Values estimated by a neural network for real and hypothetical materials:

## Cs2SnTe4 (Pnma)
ML-r2SCAN and r2SCAN+rVV10 results
static k value: 12.7

## Ti6VIn (P-62c)
ML-r2SCAN meta-GGA results
estimated band-gap energy: 0.00 eV

## grossular (Ca3Al2Si3O12), Li_Ca center
ML-HSE06 hybrid DFT results
remark: further charges may be stable
(0/-) charge transition level above the VBM: 0.91 eV

## amorphous Zn74Hf21Si5 oxide
ML-r2SCAN+rVV10 results
remark: a learned potential made the glass
mass per unit volume: 6.45 g/cm^3

## Mn3V (Cmcm), (110) surface plane
ML-r2SCAN meta-GGA results
work function Φ: 4.02 eV

## SrYAl3O7 (Cmm2), Sr_i center, at the allowed chemical potentials that minimize its formation energy
ML-r2SCAN with HSE06 band edges results
remark: further charges may be stable
defect formation enthalpy with the Fermi energy at midgap: -0.42 eV

## a-SiO2/a-HfO2 heterostructure with a ternary oxide interlayer of 75 cation% Sc and 25 cation% Eu
ML-r2SCAN meta-GGA results
remark: a learned potential made the glass; this method failed a lab check; the HfO2 is largely crystalline
ΔV_th: -0.186 V

## AgAlSe2 (I-42d), Se_Al center
ML-HSE06 hybrid DFT results
remark: further charges may be stable
(+/0) charge transition level above the VBM: 0.69 eV

## amorphous Sb74Al26 oxide
an ML model of a learned potential results
density (d): 4.18 g/cm^3

## In0.9375Ga0.0625P/In0.75Al0.25As on GaSb(110)
ML-HSE06+SOC results
remark: this method failed a lab check
band offset CBM(In0.75Al0.25As) − CBM(In0.9375Ga0.0625P): -0.01 eV

## BaSrYTaO6 (R3)
ML-r2SCAN meta-GGA results
remark: without LO-TO splitting
highest optical phonon frequency at Γ: 825 cm⁻¹

## CaKSeF (P4/nmm)
ML-r2SCAN+rVV10 results
estimated band-gap energy: 3.28 eV

## crystalline Ru3Ti gate on a-Al2O3
ML-r2SCAN meta-GGA results
remark: a learned potential made the glass
unrelaxed work of adhesion: 2.64 J/m^2

## crystalline IrZrN2 gate on a-HfO2
ML-r2SCAN meta-GGA results
remark: a learned potential made the glass
unrelaxed work of adhesion: 1.92 J/m^2

## TiW3C4 (P-3m1), (01-13) surface plane
ML-r2SCAN meta-GGA results
specific surface energy: 3.20 J/m^2

## Fe4Pt (I4/m)
ML-r2SCAN meta-GGA results
Drude plasma frequency: 5.94 eV

## BaSc2Te4 (Pnma), K_Ba center, at the allowed chemical potentials that minimize its formation energy
ML-r2SCAN+rVV10 with HSE06 band edges results
remark: further charges may be stable
defect formation enthalpy with the Fermi energy at midgap: -0.26 eV

## orthorhombic indium vanadate (010)/cubic zinc sulfide (100)
ML-r2SCAN+rVV10 with HSE06 band edges results
band offset VBM(InVO4) − VBM(ZnS): -1.89 eV

## Al10Se4S6O5 (P2), (100) surface, from the bulk band edges
ML-HSE06 hybrid DFT results
ionization potential (IP): 7.06 eV

## nickel (111)–potassium magnesium fluoride (110) interface
ML-r2SCAN+rVV10 with HSE06 band edges results
Schottky barrier height for electrons: 3.48 eV

## TeVPdAs2 (I-4m2)
ML-r2SCAN meta-GGA results
shear elastic modulus: 24.9 GPa

## I-42d CaGeN2(001) on I-42m Cu2HgGeS4(103)
ML-r2SCAN+rVV10 with HSE06 band edges results
band offset VBM(CaGeN2) − VBM(Cu2HgGeS4): -0.90 eV

## Sc4N (Cmce), (010) surface plane
ML-r2SCAN+rVV10 results
specific surface energy: 1.35 J/m^2

## amorphous Al92Na7Ti1 oxide
ML-r2SCAN+rVV10 results
remark: a learned potential made the glass
Young's modulus E: 147 GPa